Neural-network predictions (not first-principles results).

Compound & Symmetry & System & Method & Remark & (0/+1) defect level above the top of the valence band [eV] \\
\hline
MgGeO3 & Cmcm & In on Mg's site & ML-HSE & further charges may be stable & 4.62 \\
Sr$_{6}$ZrO$_{8}$ & No. 225 & gallium atom occupying a zirconium lattice site (Ga$_{Zr}$) & ML-DD-RSH-CAM & further charges may be stable & 2.16 \\
Li2Pt(IO3)6 & P3 & Zn on Li's site & ML-HSE & further charges may be stable & 2.35 \\
YGa$_{8}$V$_{7}$O$_{24}$ & No. 164 & scandium atom occupying an yttrium lattice site (Sc$_{Y}$) & ML-r²SCAN with HSE06 band edges & further charges may be stable & 0.41 \\
CsGdBeS3 & Cmcm & interstitial S & ML-r²SCAN+rVV10 with HSE06 band edges & further charges may be stable & 0.61 \\
thallium formate (TlHCO$_{2}$) & No. 52 & nitrogen atom occupying an oxygen lattice site (N$_{O}$) & ML-r²SCAN with HSE06 band edges & further charges may be stable & 1.09 \\
Ag$_{2}$AuSc$_{2}$GaO$_{6}$ & No. 164 & fluorine atom occupying an oxygen lattice site (F$_{O}$) & ML-r²SCAN with HSE06 band edges & further charges may be stable & 2.06 \\
IrS2 & Pnma & P on S's site & ML-HSE & further charges may be stable & 0.13 \\
Ba$_{4}$Ca$_{2}$Mo$_{2}$S$_{9}$O$_{3}$ & No. 9 & lanthanum atom occupying a barium lattice site (La$_{Ba}$) & ML-HSE & further charges may be stable & 1.93 \\
Ti$_{2}$N$_{2}$O & No. 36 & boron atom occupying a titanium lattice site (B$_{Ti}$) & ML-r²SCAN & further charges may be stable & 0.47 \\
Ba$_{2}$SrAs$_{4}$ & No. 43 & selenium atom occupying an arsenic lattice site (Se$_{As}$) & ML-r²SCAN+rVV10 with HSE06 band edges & further charges may be stable & 0.52 \\
potassium plumbite (K$_{2}$PbO$_{2}$) & No. 2 & missing oxygen atom (V$_{O}$) & ML-r²SCAN with HSE06 band edges & further charges may be stable & 1.40 \\
BaSe2 & C2/c & Ga on Ba's site & ML-DD-RSH-CAM & further charges may be stable & 0.86 \\
PrSiP3 & P21/c & P vacancy & ML-HSE & further charges may be stable; 4f levels left out & 1.12 \\
NaReN2 & R3m & Na vacancy & ML-r²SCAN & further charges may be stable & 0.01 \\
Pd3P2S8 & P-3m1 & Ho on Pd's site & ML-r²SCAN+rVV10 with HSE06 band edges & further charges may be stable; 4f levels left out & 2.05 \\
C$_{16}$H$_{16}$O$_{5}$S & No. 2 & fluorine atom occupying an oxygen lattice site (F$_{O}$) & ML-r²SCAN+rVV10 with HSE06 band edges & further charges may be stable & 1.06 \\
TaAlAuF$_{13}$ & No. 12 & missing fluorine atom (V$_{F}$) & ML-HSE & further charges may be stable & 1.46 \\
LiBaLuS$_{3}$ & No. 12 & samarium atom occupying a lutetium lattice site (Sm$_{Lu}$) & ML-r²SCAN+rVV10 with HSE06 band edges & further charges may be stable; 4f levels left out & 0.01 \\
Cs$_{2}$As$_{2}$O$_{5}$ & No. 1 & oxygen self-interstitial (O$_{i}$) & ML-r²SCAN with HSE06 band edges & further charges may be stable & 1.10 \\
tin disulfide (SnS$_{2}$) & No. 122 & chlorine atom occupying a sulfur lattice site (Cl$_{S}$) & ML-r²SCAN with HSE06 band edges & further charges may be stable & 1.96 \\
Ba$_{2}$InGaO$_{5}$ & No. 74 & silicon atom occupying a gallium lattice site (Si$_{Ga}$) & ML-r²SCAN with HSE06 band edges & further charges may be stable & 2.89 \\
HfSnS3 & Pnma & Ho on Sn's site & ML-r²SCAN+rVV10 with HSE06 band edges & further charges may be stable; 4f levels left out & 1.64 \\
Ca$_{3}$GeO$_{5}$ & No. 130 & missing oxygen atom (V$_{O}$) & ML-DD-RSH-CAM & further charges may be stable & 5.63 \\